## CaCdAsF (102) surface (space group P4/nmm), from the bulk band edges
ML-HSE06 results
IP: 4.17 eV

## SbInO3 (010) surface (space group Pna2_1), from the bulk band edges
ML-r²SCAN results
IP: 6.32 eV

## LiAlC (lithium aluminum carbide) (space group P6_3mc), (10-10) surface plane, from the bulk band edges
ML-HSE06 results
IP: 3.05 eV

## GaNbO3 (gallium niobium oxide) (space group Pc), (010) surface plane, from the bulk band edges
ML-r²SCAN results
IP: 5.27 eV

## Ra2MgNpO6 (radium magnesium neptunium oxide) (space group Fm-3m), (111) surface plane, from the bulk band edges
ML-r²SCAN results
IP: 3.99 eV

## SrBON (010) surface (space group P2_1/c), from the bulk band edges
ML-r²SCAN results
IP: 4.33 eV

## RuSbS (102) surface (space group Pbca), from the bulk band edges
ML-r²SCAN results
IP: 5.05 eV

## CePS4 (001) surface (space group I4_1/acd), from the bulk band edges
ML-HSE06 results
IP: 6.82 eV

## Cr4Bi2S8O (01-111) surface (space group R-3m), from the bulk band edges
ML-HSE06 results
IP: 5.68 eV

## Cs3Sc9Te10Se5 (001) surface (space group C2/m), from the bulk band edges
ML-HSE06 results
IP: 2.47 eV

## SnSi2Te6 (100) surface (space group C2/c), from the bulk band edges
ML-HSE06 results
IP: 5.16 eV

## K2Li2Zn3S5 (potassium lithium zinc sulfide) (space group I-4), (103) surface plane, from the bulk band edges
ML-HSE06 results
IP: 5.48 eV

## MgBeGe2N4 (211) surface (space group P-42c), from the bulk band edges
ML-r²SCAN results
IP: 5.98 eV

## CaCrP2S7 (010) surface (space group Pm), from the bulk band edges
ML-HSE06 results
IP: 6.40 eV

## AlGe2Se (10-11) surface (space group R-3m), from the bulk band edges
ML-r²SCAN+rVV10 results
IP: 4.75 eV

## Y4Ni3HfO14 (yttrium nickel hafnium oxide) (space group R-3m), (11-20) surface plane, from the bulk band edges
ML-HSE06 results
IP: 5.68 eV

## Sr2Li2ZrSe5 (strontium lithium zirconium selenide) (space group C2/m), (20-1) surface plane, from the bulk band edges
ML-r²SCAN results
IP: 5.03 eV

## Ca2TiSiN4 (31-1) surface (space group P2/m), from the bulk band edges
ML-HSE06 results
IP: 3.55 eV

## Tl2GeTeO6 (11-23) surface (space group R3), from the bulk band edges
ML-HSE06 results
IP: 6.31 eV

## Zr3TiS2O6 (001) surface (space group P2_1/c), from the bulk band edges
ML-r²SCAN results
IP: 6.77 eV

## BaGa2Se4 (space group R-3), (01-15) surface, from the bulk band edges
ML-HSE06 results
IP: 6.32 eV

## SrYAlS4 (strontium yttrium aluminum sulfide) (space group P2_1/m), (001) surface plane, from the bulk band edges
ML-HSE06 results
IP: 3.80 eV

## Zn2Sn2As3P (001) surface (space group C2), from the bulk band edges
ML-HSE06 results
IP: 4.85 eV

## warwickite MgScBO4 (100) surface, from the bulk band edges
ML-r²SCAN results
IP: 5.27 eV

## CuOsO2 (copper osmium oxide) (space group R-3m), (10-110) surface plane, from the bulk band edges
ML-HSE06 results
IP: 5.48 eV

## Ge3P4 (space group P-43m), (110) surface, from the bulk band edges
ML-HSE06 results
IP: 5.41 eV

## AcRhTeO6 (2-1-12) surface (space group P312), from the bulk band edges
ML-HSE06 results
IP: 6.56 eV

## Ba3MgAg4As3N (010) surface (space group Fddd), from the bulk band edges
ML-HSE06 results
IP: 3.68 eV

## CuGeO3 (space group R-3), (11-20) surface, from the bulk band edges
ML-HSE06 results
IP: 8.84 eV

## HgCdS2 (space group P-4m2), (112) surface, from the bulk band edges
ML-r²SCAN results
IP: 5.98 eV

## Ni3(AsO4)2 (10-2) surface (space group P2_1/c), from the bulk band edges
ML-r²SCAN+U results
IP: 7.85 eV

## Na3HoCl6 (sodium holmium chloride) (space group P2_1/c), (10-1) surface plane, from the bulk band edges
ML-r²SCAN+rVV10 results
remark: 4f levels left out
IP: 8.15 eV